## InZn2La (Pmma, #51)
ML-r2SCAN results
plasma energy: 3.52 eV

## PdZr2P (P21/m, #11)
ML-r2SCAN results
plasma energy: 3.10 eV